A fitted model's guesses for possibly hypothetical materials (not simulated directly)

[ML-r2SCAN+rVV10 with HSE06 band edges] nickel disilicide (111)–ML α-In2Se3 (tetrahedral indium down) interface (remark: this method failed a lab check): Schottky barrier Φn = 0.5 eV
[ML-r2SCAN] Al27P26N (F-43m, cubic): ε∞ (r2SCAN) = 7.3
[ML-r2SCAN+rVV10 with HSE06 band edges] MgSnAsP (I2_12_12_1, orthorhombic), In_Mg, at the chemical potential limit most favorable to the defect (remark: further charges may be stable): formation energy with the Fermi level at midgap = 0.1 eV
[ML-r2SCAN] Si26.3Sr12.4O54N7.4 glass (remark: a learned potential made the glass): E_form = -2.8 eV atom⁻¹